compound	space group	functional	incompressibility [GPa]
monoclinic Ga3AlTi12ScZr8	Pm	ML-DFT (r2SCAN)	102